Rough figures, taken from calculations and perturbed at random.

What does approximate DFT (r2SCAN) give for the ideal work of separation with unrelaxed surfaces of largely disordered Al3Ni on amorphous ZrO2 with 7 O/nm² between them (remark: a learned potential made the glass)? about 3.94 J m⁻².
The approximate DFT (r2SCAN) value of the impurity segregation energy (interface minus bulk Al$_{0.25}$Ga$_{0.75}$As) for Mn in place of Al or Ga at the interface of Al0.25Ga0.75As on GaAs(001) (1.56×10¹⁴ per cm²) is 0.01 eV.
According to approximate HSE06 + SOC, the barrier height for holes going from Al$_{0.375}$Ga$_{0.625}$P to Al$_{0.1875}$Ga$_{0.8125}$As$_{0.125}$P$_{0.875}$ for the junction between Al$_{x}$Ga$_{1-x}$P (x = 0.375) and Al$_{0.1875}$Ga$_{0.8125}$As$_{0.125}$P$_{0.875}$ on a (001) Al$_{0.375}$Ga$_{0.625}$P substrate equals -0.3 eV.
If you need the strongest segregation energy for La in Cu at 900 K, approximate DFT (r2SCAN) gives -2.65 eV.
We consider a pair made of Mg incorporated on the Al sublattice and O incorporated on the N sublattice (Mg$_{\mathrm{Al}}$–O$_{\mathrm{N}}$) in 2H-aluminum nitride, for which the approximate hybrid DFT (HSE06) binding energy E$_{b}$ (E$_{F}$ at the CBM, energy released on pairing) is 0.2 eV.
Approximate PBE0 | a pair made of a H interstitial and the O self-interstitial (H$_{\mathrm{i}}$–O$_{\mathrm{i}}$) in hexagonal lanthanum oxide (P-3m1) (remark: the host may rearrange around H_i–O_i(-3); H_i–O_i(-3) may not be converged) | (-/3-) defect level above the top of the valence band | about 3.99 eV
The migration barrier for 3D percolation that approximate hybrid DFT (HSE06) assigns to H$_{\mathrm{i}}$ migration in zinc blende ZnSe (q=-1) is about 1.04 eV.
Method: approximate DFT (r2SCAN); property: migration barrier ΔE$_{m}$ in all three dimensions (upper limit); structure: F$_{\mathrm{i}}$ migration in tetragonal tin monoxide (q=-1); value: 1.1 eV.
